Estimated by a model fitted to DFT

Within estimated HSE06, F on N's site next to Mo on B's site in h-BN in P63/mmc is found to have a binding energy (positive if they attract) (between neutral defects) of 3.06 eV.
A Mg-for-Al substitution next to a Li interstitial defect in alpha-alumina in R-3c was studied in ML-predicted HSE06, where its binding energy (positive if they attract) (between neutral defects) equals 7.96 eV.